Estimates for ideal, clean interfaces

When a cubic GeTe (100)/half-Heusler ZrCoBi (110) stack is calculated with ML-estimated r²SCAN+rVV10, the work of separation is 1.57 J/m².

We ran ML-estimated r²SCAN+rVV10 on a cubic ScAl3 (111)/bcc Na (100) stack and found that its work of separation is 0.85 J/m².

When a tetragonal VNi3 (001)/fcc Rh (111) stack is calculated with ML-estimated r²SCAN+rVV10, the work of separation is 5.75 J/m².

When a hexagonal Hf (0001)/6H SiC (0001)B stack is calculated with ML-estimated r²SCAN+rVV10 (remark: this method failed a lab check: work of separation), the work of separation is 5.94 J/m².

We ran ML-estimated r²SCAN+rVV10 on a tetragonal InBi (001)/cubic PbSe (100) stack (remark: this method failed a lab check: work of separation) and found that its work of separation is 0.37 J/m².

We ran ML-estimated r²SCAN+rVV10 on a hexagonal Ru (0001)/cubic ZrN (100) stack and found that its work of separation is 3.15 J/m².

When Pbcn W2C(111) on P6/mmm LaZn5(11-21) is calculated with ML-estimated r²SCAN+rVV10, the work of separation is 3.41 J/m².

When a cubic YMg (110)/cubic RuAl (110) stack is calculated with ML-estimated r²SCAN+rVV10, the work of separation is 3.44 J/m².

We ran ML-estimated r²SCAN+rVV10 on a bcc Nb (110)/antiperovskite Ti3AlC (100) stack and found that its work of separation is 3.99 J/m².

When a tetragonal W2B (001)/cubic AlAs (110) stack is calculated with ML-estimated r²SCAN+rVV10 (remark: this method failed a lab check: work of separation), the work of separation is 2.87 J/m².

We ran ML-estimated r²SCAN+rVV10 on an orthorhombic PtGe (011)/hexagonal Sr (0001) stack and found that its work of separation is 2.15 J/m².

When R-3m As(0001) on Pnma ZrGe(110) is calculated with ML-estimated r²SCAN+rVV10, the work of separation is 1.03 J/m².

When P63/mmc Co(10-10) on P21/c Bi2O3(010) is calculated with ML-estimated r²SCAN+rVV10 (remark: this method failed a lab check: work of separation), the work of separation is 1.08 J/m².

We ran ML-estimated r²SCAN+rVV10 on the Pt3Sn (111)/Si-terminated La2SiO5 (010) (X1 oxyorthosilicate type) interface (remark: this method failed a lab check: a work of adhesion's change between two substrates) and found that its work of separation is 0.9 J/m².

When a trigonal CaCd2Sb2 (01-11)/hexagonal BN (0001) stack is calculated with ML-estimated r²SCAN+rVV10, the work of separation is 0.17 J/m².

When Im-3m Ta(100) on R-3m BaTiF6(11-20) is calculated with ML-estimated r²SCAN+rVV10 (remark: this method failed a lab check: work of separation), the work of separation is 1.18 J/m².